Compound & Symmetry & Case & Method & Result \\
\hline
CdZn7Se8 & F-43m & - & ML-DFT-r2SCAN & isotropic average of the lattice thermal conductivity tensor at 300 K without isotopic disorder (phonon Boltzmann equation, r2SCAN meta-GGA) 9.8 W/m·K \\
rhombohedral Ni₃MoO₆ & R-3, No. 148 & at 300 K & ML-r2SCAN+U & k_L (no isotope scattering) 4.0 W/m·K \\
MgZnTe2 & F-43m & temperature: 300 & ML-r2SCAN+rVV10 & isotropic average of the lattice thermal conductivity tensor at 300 K without isotopic disorder (phonon Boltzmann equation, r2SCAN meta-GGA) 13.8 W/m·K \\
rhombohedral CaPu(AcO₃)₂ & R-3, No. 148 & at 300 K & ML-DFT-r2SCAN & k_L (no isotope scattering) 1.82 W/m·K \\
monoclinic MnRh₂Te₂Se₂ & C2/m, No. 12 & at 300 K & ML-DFT-r2SCAN & k_L (no isotope scattering) 3.3 W/m·K \\
Ce2Th4Mn3Te15 & P21/c & at 300 K & ML-DFT-r2SCAN & k_L (no isotope scattering) 0.69 W/m·K \\
TiSn9O20 & P-1 & - & ML-r2SCAN+rVV10 & isotropic average of the lattice thermal conductivity tensor at 300 K without isotopic disorder (phonon Boltzmann equation, r2SCAN meta-GGA) 23.5 W/m·K \\
monoclinic CrTi₃V₈O₂₈ & P2/m, No. 10 & at 300 K & ML-DFT-r2SCAN & k_L (no isotope scattering) 2.31 W/m·K \\